Estimated by a model fitted to DFT

At the ML-HSE level, F_i-Cr_i in wurtzite ZnO (P6_3mc, hexagonal) shows a binding energy (Cr_i^2+ + F_i^- ⇌ (Cr_i-F_i)^+, > 0 is attractive) of 1.41 eV.
According to estimated HSE, C on La's site next to W on La's site in hexagonal La2O3 (P-3m1) has a binding energy (neutral pair from neutral constituents, > 0 is attractive) of 2.49 eV.
At the ML-predicted HSE level, S_O-Ag_Hf in monoclinic HfO2 shows a binding energy (neutral pair from neutral constituents, > 0 is attractive) of 4.28 eV.
At the ML-estimated HSE level, In_Zr-C_O in monoclinic ZrO2 shows a binding energy (C_O^2+ + In_Zr^- ⇌ (C_O-In_Zr)^+, > 0 is attractive) of 1.04 eV.
According to ML-estimated HSE, Nb on B's site next to Ta on B's site in h-BN (P63/mmc) has a binding energy (Nb_B^- + Ta_B^- ⇌ (Nb_B-Ta_B)^2-, > 0 is attractive) of 1.92 eV.
According to ML-HSE, Y_Si-Mg_Si in low quartz (SiO2) has a binding energy (neutral pair from neutral constituents, > 0 is attractive) of 2.99 eV.
At the ML-estimated HSE level, Co_i-Sn_Si in hafnon (HfSiO4) shows a binding energy (neutral pair from neutral constituents, > 0 is attractive) of 0.75 eV.
According to ML-predicted HSE, Cl_i-Si_Al in 2H-AlN has a binding energy (Si_Al^- + Cl_i^- ⇌ (Si_Al-Cl_i)^2-, > 0 is attractive) of 0.87 eV.
According to surrogate HSE, Sr_Ga-Li_In in CuAu-I ordered InGaAs2 (P-4m2, tetragonal) (atomically ordered alloy) has a binding energy (neutral pair from neutral constituents, > 0 is attractive) of 0.88 eV.
At the estimated HSE level, Ti_Ga-Si_Ga in wurtzite GaN shows a binding energy (neutral pair from neutral constituents, > 0 is attractive) of 0.08 eV.
At the ML-estimated HSE level, Na_i-Co_i in corundum (Al2O3) shows a binding energy (Co_i^- + Na_i^- ⇌ (Co_i-Na_i)^2-, > 0 is attractive) of 0.71 eV.
According to ML-estimated HSE, interstitial K next to interstitial vanadium (V, which isn't a vacancy) in 4H-SiC (P63mc) has a binding energy (K_i^+ + vanadium_i^0 ⇌ (K_i-vanadium_i)^+, > 0 is attractive) of 0.57 eV.
According to ML-predicted HSE, Ti on Mo's site next to Ti on Mo's site in 2H-MoS2 (P63/mmc) has a binding energy (n-type limit, E_F = E_c, > 0 is attractive) of -1.51 eV.
At the ML-HSE level, V_Sn-Ni_Sn in tetragonal rutile SnO2 shows a binding energy (Ni_Sn^+ + V_Sn^0 + h⁺ ⇌ (Ni_Sn-V_Sn)^2+, > 0 is attractive) of 1.63 eV.
At the ML-predicted HSE level, Cd on Si's site next to Ge on Si's site in diamond cubic Si (Fd-3m) shows a binding energy (p-type limit, E_F = E_v, > 0 is attractive) of 0.15 eV.
At the ML-estimated HSE level, Te_Se-Sr_Zn in sphalerite ZnSe shows a binding energy (Sr_Zn^0 + Te_Se^2+ ⇌ (Sr_Zn-Te_Se)^2+, > 0 is attractive) of 0.27 eV.
According to ML-estimated HSE, Ga on As's site next to Li on Ga's site in zinc-blende GaAs (F-43m) has a binding energy (Ga_As^0 + Li_Ga^- ⇌ (Ga_As-Li_Ga)^-, > 0 is attractive) of 1.09 eV.
At the ML-HSE level, the complex formed by interstitial vanadium and a substitutional Nb impurity at the Ti site in anatase TiO2 (I4_1/amd, tetragonal) shows a binding energy (Fermi level at the host's own trapped hole's level, > 0 is attractive) of -0.21 eV.
According to ML-estimated HSE, V_O-Be_Hf in HfZrO4 (Pc, monoclinic) (atomically ordered alloy) has a binding energy (Be_Hf^2- + V_O^+ ⇌ (Be_Hf-V_O)^-, > 0 is attractive) of 1.11 eV.
According to surrogate HSE, Na_Ga-Mn_Ga in 3C-GaP has a binding energy (neutral pair from neutral constituents, > 0 is attractive) of 0.51 eV.
According to ML-predicted HSE, In on Y's site next to W on Y's site in cubic Y2O3 (Ia-3) has a binding energy (In_Y^0 + W_Y^2+ ⇌ (In_Y-W_Y)^2+, > 0 is attractive) of 0.29 eV.
According to ML-HSE, S_N-Ge_Si in beta-Si3N4 (P6_3/m, hexagonal) has a binding energy (Ge_Si^0 + S_N^+ ⇌ (Ge_Si-S_N)^+, > 0 is attractive) of 0.13 eV.
According to ML-estimated HSE, K_Ga-Be_Ga in monoclinic Ga2O3 has a binding energy (Be_Ga^- + K_Ga^2- ⇌ (Be_Ga-K_Ga)^3-, > 0 is attractive) of -0.26 eV.
According to ML-HSE, La_Ce-As_O in ceria (CeO2) has a binding energy (As_O^+ + La_Ce^- ⇌ (As_O-La_Ce)^0, > 0 is attractive) of 0.65 eV.